Surrogate-model predictions

| Compound | Theory | Remark | Work of separation [J m⁻²] |
|---|---|---|---|
| hexagonal ZrB₂(101̄1)/tetragonal TaNi₂(110) interface | ML-predicted r2SCAN+rVV10 | - | 4.3 |
| Fm-3m VH2(110) on C2/m Ga2O3(100) | ML-predicted r2SCAN+rVV10 | this method failed a lab check: work of separation | 1.4 |
| Pb(111)/B₂O₃(011̄1) (trigonal boria type) stack | ML-predicted r2SCAN+rVV10 | this method failed a lab check: a work of adhesion's change between two substrates | 0.3 |
| cubic MgPd(100)/hexagonal CuScO₂(101̄0) interface | ML-predicted r2SCAN+rVV10 | this method failed a lab check: work of separation | 1.3 |